crystal, space group, system, functional, surface energy γ [J m⁻²]
Ag4S3 (10-11) surface, "P63/m, No. 176", -, ML-PBEsol, 0.28
Na3Ag3CdCl8 (0001) surface, "R-3m, No. 166", -, ML-r²SCAN, 0.21
Au4TiS4, I-42m, (001) surface, ML-r2SCAN+rVV10, 0.38
ScGa3O6 (20-1) surface, "Cm, No. 8", -, ML-r²SCAN, 0.93
ScHfOs2 (111) surface, "Fm-3m, No. 225", -, ML-r2SCAN+rVV10, 3.13
SrMg3H8, Pm-3m, (211) surface, ML-r²SCAN, 0.48
Y5Bi (010) surface, "Cmmm, No. 65", -, ML-r²SCAN, 0.83
Ba2ErSbO6 (210) surface, "Fm-3m, No. 225", -, ML-r²SCAN, 1.44
MgZn2O3 (130) surface, "Imm2, No. 44", -, ML-r²SCAN, 1.35
Sb6O (100) surface, "P4/mmm, No. 123", -, ML-r²SCAN, 0.20
Rh2ZnGe2 (0001) surface, "P-3m1, No. 164", -, ML-r²SCAN, 1.04
LiAuPb2Cl6, Pa-3, (210) surface, ML-r²SCAN, 0.19
Ho6MgSe5 (131) surface, "C2/m, No. 12", -, ML-r²SCAN, 0.65
LiBaAs (100) surface, "Pnma, No. 62", -, ML-r²SCAN, 0.60
Ni21Hg4Se3S49 (11-20) surface, "P63mc, No. 186", -, ML-r2SCAN+rVV10, 0.73
GeBiPrCo2ThO8 (11-3) surface, "Cm, No. 8", -, ML-r²SCAN, 0.88